Rough figures, taken from calculations and perturbed at random

HfO2 (space group Pca21), N on O's site next to Sc on Hf's site; approximate HSE06; transition level above valence band (+1/0): 1.56 eV
alpha-Al2O3, oxygen vacancy paired with a lanthanum substitutional on aluminum; approximate HSE06; transition level above valence band (+1/0): 4.66 eV
wurtzite GaN, cadmium substitutional on gallium paired with a carbon substitutional on nitrogen; approximate HSE06 (remark: C_N–Cd_Ga(+4) may not be converged); transition level above valence band (+4/+2): 0.62 eV
ZrHfO4 (space group Pc), nitrogen substitutional on oxygen paired with a fluorine substitutional on oxygen, ordered mixed crystal; approximate HSE06; transition level above valence band (0/-1): 5.23 eV
3C-SiC, carbon on the silicon site paired with carbon on the silicon site; approximate HSE06; transition level above valence band (+2/+1): 0.09 eV